Predictions of a model fitted to DFT for real and hypothetical materials (not first-principles results):

When the (20-21) Mg3Ac surface (P63/mmc) is calculated with ML-r²SCAN+rVV10, the workfunction is 3.32 eV.
When the (211) ZnMgGe surface (Pnma) is calculated with ML-r²SCAN+rVV10, the workfunction is 4.16 eV.
When the (112) Ga2Pd5Sb surface (I4/mmm) is calculated with ML-r²SCAN, the workfunction is 4.59 eV.
When the (113) NiFe2MgC surface (P4/mmm) is calculated with ML-r²SCAN, the workfunction is 4.26 eV.
When the (10-14) Cu2ZrHfBa2As6 surface (R3m) is calculated with ML-r²SCAN, the workfunction is 3.97 eV.
We ran ML-r²SCAN+rVV10 on the (10-12) Cu3YSb3 surface (P63/mmc) and found that its workfunction is 4.43 eV.
We ran ML-r²SCAN on the (114) CoFe3B3 surface (I-4m2) and found that its workfunction is 4.89 eV.
When the (10-11) MgGe surface (P63/mmc) is calculated with ML-r²SCAN, the workfunction is 3.61 eV.